# Values estimated by a neural network for real and hypothetical materials (not calculations)

| Crystal | Symmetry | Method | Remark | Result |
|---|---|---|---|---|
| tetragonal AlPt2YSi | P4/nmm | ML-DFT-r2SCAN | - | plasma energy ħω_p 4.8 eV |
| rhombohedral FeGaH6 | R-3 | ML-DFT-HSE06 | - | predicted bandgap 2.6 eV |
| junction between AlxGa1−xAs (x = 0.5625) and In0.875Ga0.125As0.125P0.875, (001) orientation, at the in-plane lattice constant of GaAs | - | ML-HSE06+SOC | this method failed a lab check | E_c(In0.875Ga0.125As0.125P0.875) - E_c(Al0.5625Ga0.4375As) -0.6 eV |
| junction between InxGa1−xP (x = 0.8125) and AlAs1−xSbx (x = 0.875), (001) orientation, at the in-plane lattice constant of GaAs | - | ML-HSE06+SOC | this method failed a lab check | E_v(In0.8125Ga0.1875P) - E_v(AlAs0.125Sb0.875) -1.0 eV |
| (111) cubic Fe3NiSr4O12 surface | Im-3m | ML-DFT-r2SCAN | - | E_surf 1.2 J/m^2 |
| ErSb on H-terminated diamond(110) | - | ML-DFT-r2SCAN | - | interfacial energy σ 0.2 J/m^2 |
| junction between In0.1875Al0.0625Ga0.75Sb and MgSe1−xTex (x = 0.1875), (110) orientation, at the in-plane lattice constant of GaSb | - | ML-HSE06+SOC | this method failed a lab check | E_v(In0.1875Al0.0625Ga0.75Sb) - E_v(MgSe0.8125Te0.1875) 2.1 eV |
| junction between GaN and Mg0.1875Cd0.125Zn0.6875O, (0001) orientation, at the in-plane lattice constant of AlN | - | ML-HSE06+SOC | this method failed a lab check | E_v(GaN) - E_v(Mg0.1875Cd0.125Zn0.6875O) 0.0 eV |
| monoclinic Nd2RbSi5BO15 | C2 | ML-DFT-r2SCAN | - | high-frequency relative permittivity 2.8 |
| technetium in iridium at 900 K | - | ML-DFT-r2SCAN | - | free energy of grain boundary segregation -0.1 eV |
| junction between InAs and AlAs1−xSbx (x = 0.375), (001) orientation, at the in-plane lattice constant of GaSb | - | ML-HSE06+SOC | this method failed a lab check | E_v(InAs) - E_v(AlAs0.625Sb0.375) 0.0 eV |
| orthorhombic dibismuth tetroxide | Pnna | ML-DFT-r2SCAN | - | m_h 5 m₀ |